Estimates, from a fitted model

ML-estimated bulk modulus K [gigapascals]
NiRuSc, 169
Mn<sub>3</sub>Sb<sub>2</sub>, 43.3
NbTeAs, 115
La<sub>2</sub>Fe<sub>4</sub>O<sub>9</sub>, 137
Sr<sub>3</sub>Si<sub>4</sub>, 49.2
HfS, 154
Br2O5, 17.1
CoFePtRu, 217
Ti0.05V0.95O2, 180
Sr<sub>4</sub>Mn<sub>2</sub>NiO<sub>9</sub>, 134
S<sub>0.04</sub>Sb<sub>0.96</sub>, 40.1
MgH2MoSe5, 17.6
Zr2B3, 213
Eu<sub>0.94</sub>Ba<sub>0.06</sub>O, 105
NiTe0.98Se1.02, 62
Tl2WO4, 24.9